Machine-learning estimates, not calculations

[ML-predicted r2SCAN] zirconium mononitride (ZrN) (#225), As–vacancy pair moving on the Zr sublattice, rock-salt: migration barrier = 3.12 eV
[estimated r2SCAN] Ni (Fm-3m), F migration by the vacancy mechanism, fcc, on Ni's site, paired with a vacancy of Ni: migration barrier = 0.98 eV
[surrogate r2SCAN] zinc telluride (ZnTe) (#216), Fe–vacancy pair moving on the Zn sublattice, zinc-blende, singly negative: migration barrier = 1.35 eV
[surrogate r2SCAN] zinc(II) sulfide (ZnS) (#216), Nb–vacancy pair moving on the Zn sublattice, zinc-blende, singly positive: migration barrier = 1.72 eV
[ML-estimated HSE06] beta-carborundum, Si vacancy paired with interstitial Cl: association energy ((V(Si)–Clᵢ)× formed from V(Si)′ + Clᵢ•, positive if bound) = 3.9 eV
[surrogate HSE06] zinc(II) oxide (ZnO) (#186), Mn–vacancy pair moving on the Zn sublattice, wurtzite, net charge 0: migration barrier = 1.36 eV
[surrogate HSE06] diamond cubic elemental silicon (#227), substitutional Pd impurity paired with interstitial Cl (remark: shallow levels aren't counted): (+1/0) donor level above the valence band = 0.58 eV
[surrogate HSE06] cubic yttrium(III) oxide (#206), O-site F paired with interstitial Cu (remark: shallow levels aren't counted): (+2/0) transition level above the valence band = 4.32 eV
[estimated HSE06] alpha-quartz germanium oxide, O-site S paired with Ge-site Y (remark: shallow levels aren't counted): (+1/0) donor level above the valence band = 2.47 eV
[surrogate HSE06] monoclinic hafnium dioxide (#14), Hf-site B paired with Hf-site Si: association energy ((B(Hf)–Si(Hf))′′′ formed from B(Hf)′ + Si(Hf)′′, positive if bound) = 0.52 eV
[surrogate HSE06] m-zirconium oxide, Zr-site La paired with O-site P (remark: shallow levels aren't counted): (0/-2) transition level below the conduction band = 2.3 eV
[ML-estimated r2SCAN] ordered Hf₀.₅Zr₀.₅O₂ (#7), migration of the Ar interstitial, ordered ferroelectric, net charge 0: migration barrier = 1.44 eV